{"formula": "I41md TaAs(001) on P4/nmm SnO(001)", "xc": "ML-r²SCAN+rVV10 with HSE06 band edges", "remark": "this method failed a lab check", "Schottky barrier height for holes [eV]": 0.29}
{"formula": "GdV8In4Pt5", "sg": "P63/mmc", "xc": "ML-r²SCAN", "Im ε_inter at ħω = 2 eV": 24.2}
{"formula": "Na2Sc(CO3)(PO4)", "sg": "P21/m", "xc": "ML-r²SCAN", "pressure coefficient of the band gap dE_g/dP [meV/GPa]": 42}
{"formula": "CaMg2N2", "sg": "P-3m1", "xc": "ML-r²SCAN", "m* of holes parallel to the (001) plane [mₑ]": 1.35}
{"formula": "C10H16Li4S2O10", "sg": "P-1", "xc": "ML-HSE06", "predicted E_gap with SO coupling [eV]": 6.13}
{"formula": "TaPdTe5", "sg": "Cmcm", "xc": "ML-r²SCAN+rVV10", "ρ·λ [×10⁻¹⁶ Ω m²]": 34.7}
{"formula": "Au12In3Sn", "sg": "Pmm2", "xc": "ML-r²SCAN", "Im ε_inter at ħω = 1.5 eV": 19.6}
{"formula": "Pr3Sn2Ge2", "sg": "Immm", "xc": "ML-r²SCAN", "daylight transmittance of a 10 nm film [%]": 26.8}
{"formula": "CaGe2B2O8", "sg": "Pnma", "xc": "ML-r²SCAN shifted to the HSE06 gap", "lowest photon energy with direct absorption coefficient α_dir ≥ 1 μm⁻¹ [eV]": 6.43}
{"formula": "Ca3Mg4Ga3Co9", "sg": "I4mm", "xc": "ML-r²SCAN", "maximum ρλ over the transport axes [×10⁻¹⁶ Ω m²]": 60}
{"formula": "TlIO3", "sg": "R3m", "case": "(11-20) surface plane, from the bulk band edges", "xc": "ML-r²SCAN", "electron affinity [eV]": 3.24}